Machine-learning estimates, not calculations

β-Si3N4, Y_Si substitutional defect paired with Ge at a site normally held by Si at nearest-neighbour distance by ML-predicted HSE06 (remark: shallow levels aren't counted) -> thermodynamic -1/-3 level above the valence band 5.01 eV
4H-silicon carbide, K replacing Si next to vanadium replacing Si by surrogate HSE06 hybrid DFT (remark: shallow levels aren't counted) -> (1−/0) CTL above the VBM 1.33 eV
zinc-blende InP, complex of Ag substituting for In and a missing In atom by ML-estimated HSE06 (remark: shallow levels aren't counted) -> -2/-3 level, VBM-referenced 1.23 eV
hexagonal La2O3 (P-3m1), complex of substitutional C on the O sublattice and substitutional Ta on the La sublattice by surrogate HSE06 (remark: shallow levels aren't counted) -> +8/+6 level, VBM-referenced 2.14 eV
rutile GeO2 (P42/mnm), nearest-neighbour configuration of one Zn atom in place of a host Ge atom and Ag occupying one Ge site by ML-predicted HSE06 (remark: shallow levels aren't counted) -> transition level above valence band (-3/-4) 2.44 eV
zinc-blende GaAs, extra Li atom between lattice sites next to an extra Li atom between lattice sites by ML-estimated HSE06 (remark: shallow levels aren't counted) -> +2/0 level, VBM-referenced 1.26 eV
HfZrO4 (Pc), Ta_Hf-Cr_i pair, an ordered alloy by surrogate HSE06 (remark: shallow levels aren't counted) -> thermodynamic charge transition level (0/-1) from the valence band 4.72 eV
wurtzite ZnO (P63mc), single N atom replacing O immediately neighbouring one P atom in place of a host Zn atom by ML-estimated HSE06 (remark: shallow levels aren't counted) -> position of the +2/0 level above the VBM 2.35 eV
bulk 2H-WSe2, Zr replacing a W atom beside a Ga atom occupying a W site by estimated HSE06 (remark: shallow levels aren't counted) -> -2/-3 thermodynamic level (from VBM) 1.07 eV
Cu2O (Pn-3m), nearest-neighbor pair of Zr on the Cu site and a Ti_Cu substitution by surrogate HSE06 (remark: shallow levels aren't counted) -> energy of the +2/+1 transition above the valence band top 1.1 eV
hexagonal GaN, interstitial Cu beside S at a N site by surrogate HSE06 (remark: shallow levels aren't counted) -> ε(+2/0) above the valence band maximum 2.57 eV
alpha-Al2O3 (R-3c), Be occupying one Al site in the first coordination shell of a vacant O site by surrogate HSE06 (remark: shallow levels aren't counted) -> energy of the 0/-1 transition above the valence band top 5 eV
bulk 2H-MoS2, Na on Mo's site next to interstitial F by ML-estimated HSE06 (remark: shallow levels aren't counted) -> location of ε(-1/-2) above the valence band edge 0.35 eV
monoclinic Ga2O3, Nb_Ga-Si_Ga pair by estimated HSE06 (remark: shallow levels aren't counted) -> transition level above valence band (+2/+1) 3.29 eV
wurtzite AlN (P63mc), nearest-neighbour pair of interstitial Fe and the V_Al defect by surrogate HSE06 (remark: shallow levels aren't counted) -> transition level above valence band (0/-1) 2.67 eV
crystalline InGaZnO4, with Ga and Zn ordered in rows, Ca on In's site next to a vacancy of Zn by surrogate HSE06 (remark: shallow levels aren't counted) -> thermodynamic charge transition level (-2/-3) from the valence band 1.62 eV